TiIr deposited on N-terminated diamond(001) by ML-r²SCAN with HSE06 band edges (remark: this method failed a lab check) → p-type Schottky barrier height 1.83 eV
HfH₂ deposited on Si(001), with interfacial As by ML-r²SCAN with HSE06 band edges (remark: this method failed a lab check) → p-type Schottky barrier height 0.92 eV
NiP₃ deposited on ZnSe(110) by ML-r²SCAN with HSE06 band edges (remark: this method failed a lab check) → p-type Schottky barrier height 1.26 eV
Ni₃Ge deposited on InAs(001) by ML-r²SCAN with HSE06 band edges (remark: this method failed a lab check) → p-type Schottky barrier height 0.58 eV